Approximate values from a learned model for possibly hypothetical materials (not first-principles results).

We ran ML-r2SCAN+rVV10 with HSE06 band edges on P3121 AlAsO4(0001) on Fd-3m Ge(100) and found that its valence-band edge of AlAsO4 above that of Ge is -4.86 eV.

We ran ML-r2SCAN+rVV10 with HSE06 band edges on F-43m GaN(110) on P42/mcm AgTaF6(102), fit 3 and found that its valence-band edge of GaN above that of AgTaF6 is 0.89 eV.

We ran ML-r2SCAN+rVV10 with HSE06 band edges on a film of RbH(100) on orthorhombic BaTiO3(100) and found that its valence-band edge of RbH above that of BaTiO3 is 0.90 eV.

When a film of hexagonal CuAlO2(10-10) on AlInAs2(100) [zincblende (110)] is calculated with ML-r2SCAN+rVV10 with HSE06 band edges, the valence-band edge of CuAlO2 above that of AlInAs2 is -1.30 eV.

We ran ML-r2SCAN+rVV10 with HSE06 band edges on P31c Ge3N4(10-10) on R-3c Al2O3(01-12) and found that its valence-band edge of Ge3N4 above that of Al2O3 is 2.19 eV.

When a film of Ca2Ta2O7(100) on rhombohedral Al2O3(0001) is calculated with ML-r2SCAN+rVV10 with HSE06 band edges, the valence-band edge of Ca2Ta2O7 above that of Al2O3 is 1.88 eV.

When a film of La2Si2O7(011) on CaSb2O6(10-12) is calculated with ML-r2SCAN+rVV10 with HSE06 band edges, the valence-band edge of La2Si2O7 above that of CaSb2O6 is 0.85 eV.

We ran ML-r2SCAN+rVV10 with HSE06 band edges on P63mc ZnO(11-20) on Fd-3m Si(111) and found that its valence-band edge of ZnO above that of Si is -2.06 eV.

We ran ML-r2SCAN+rVV10 with HSE06 band edges on a film of AuI(001) on CuInS2(110) and found that its valence-band edge of AuI above that of CuInS2 is 0.33 eV.

When a film of Ga2AsP(112) [zincblende (110)] on Gd2O3(110) is calculated with ML-r2SCAN+rVV10 with HSE06 band edges (remark: 4f levels left out), the valence-band edge of Ga2AsP above that of Gd2O3 is 3.10 eV.

We ran ML-r2SCAN+rVV10 with HSE06 band edges on a film of Cu2ZnSiTe4(001) on BaO2(001) and found that its valence-band edge of Cu2ZnSiTe4 above that of BaO2 is 1.88 eV.

When a film of InPS4(100) on MnTe(10-10), coincidence cell 2 is calculated with ML-r2SCAN+rVV10 with HSE06 band edges, the valence-band edge of InPS4 above that of MnTe is -1.85 eV.

We ran ML-r2SCAN+rVV10 with HSE06 band edges on a film of BaSe(100) on Cu3TaS4(110) and found that its valence-band edge of BaSe above that of Cu3TaS4 is 0.05 eV.

We ran ML-r2SCAN+rVV10 with HSE06 band edges on Fm-3m SnF3(100) on I4/mmm Rb2CaH4(001), fit 2 and found that its valence-band edge of SnF3 above that of Rb2CaH4 is -0.88 eV.

When a film of CuScO2(11-20) on Sr3As4(110) is calculated with ML-r2SCAN+rVV10 with HSE06 band edges, the valence-band edge of CuScO2 above that of Sr3As4 is -1.27 eV.

When a film of AlP(110) on RbCoS2(10-14) (R-3m), coincidence cell 2 is calculated with ML-r2SCAN+rVV10 with HSE06 band edges, the valence-band edge of AlP above that of RbCoS2 is -0.12 eV.

We ran ML-r2SCAN+rVV10 with HSE06 band edges on a film of CrN(100) on BaGeF6(10-10) and found that its valence-band edge of CrN above that of BaGeF6 is 6.13 eV.

When a film of NaCl(100) on IrAs3(110) is calculated with ML-r2SCAN+rVV10 with HSE06 band edges, the valence-band edge of NaCl above that of IrAs3 is -4.31 eV.

When a film of Se(10-10) on Ga2NP(100) (P-4m2) [zincblende (110)], coincidence cell 2 is calculated with ML-r2SCAN+rVV10 with HSE06 band edges, the valence-band edge of Se above that of Ga2NP is 0.18 eV.

When a film of rhombohedral GeTe(11-20) on CaCN2(01-12) is calculated with ML-r2SCAN+rVV10 with HSE06 band edges, the valence-band edge of GeTe above that of CaCN2 is 1.90 eV.

When P63/mmc ScAl3C3(0001) on Fd-3m Ge(100) is calculated with ML-r2SCAN+rVV10 with HSE06 band edges, the valence-band edge of ScAl3C3 above that of Ge is -0.32 eV.

We ran ML-r2SCAN+rVV10 with HSE06 band edges on I-42d AgAlSe2(101) on Cmcm Ta3N5(110) and found that its valence-band edge of AgAlSe2 above that of Ta3N5 is 0.81 eV.

We ran ML-r2SCAN+rVV10 with HSE06 band edges on P-4m2 HgCdTe2(100) [zincblende (110)] on Fd-3m Si(100) and found that its valence-band edge of HgCdTe2 above that of Si is -0.19 eV.

We ran ML-r2SCAN+rVV10 with HSE06 band edges on a film of Sr4P2O(001) on Pb2ZrTiO6(110) [perovskite (100)] and found that its valence-band edge of Sr4P2O above that of Pb2ZrTiO6 is 2.25 eV.

When a film of Mg2SiO4(101) on AlN(10-10) is calculated with ML-r2SCAN+rVV10 with HSE06 band edges, the valence-band edge of Mg2SiO4 above that of AlN is -1.24 eV.

When a film of KH(110) on CuBSe2(110) is calculated with ML-r2SCAN+rVV10 with HSE06 band edges, the valence-band edge of KH above that of CuBSe2 is -0.87 eV.

When a film of Zr3N4(101) on Lu2O3(110) is calculated with ML-r2SCAN+rVV10 with HSE06 band edges, the valence-band edge of Zr3N4 above that of Lu2O3 is 2.26 eV.

We ran ML-r2SCAN+rVV10 with HSE06 band edges on I4/mmm Sr3Ti2O7(001) on Pmc21 ScAlN2(010) [wurtzite (10-10)] and found that its valence-band edge of Sr3Ti2O7 above that of ScAlN2 is -1.69 eV.

We ran ML-r2SCAN+rVV10 with HSE06 band edges on a film of YAlO3(001) on BaBiO3(111) and found that its valence-band edge of YAlO3 above that of BaBiO3 is -1.74 eV.

When a film of cubic GeTe(100) on BaMg2P2(0001) is calculated with ML-r2SCAN+rVV10 with HSE06 band edges, the valence-band edge of GeTe above that of BaMg2P2 is 1.04 eV.

When a film of BiTaO4(110) on CuGaS2(101) is calculated with ML-r2SCAN+rVV10 with HSE06 band edges, the valence-band edge of BiTaO4 above that of CuGaS2 is -2.51 eV.

We ran ML-r2SCAN+rVV10 with HSE06 band edges on a film of KLuS2(0001) on NiSi3P4(102) and found that its valence-band edge of KLuS2 above that of NiSi3P4 is 0.16 eV.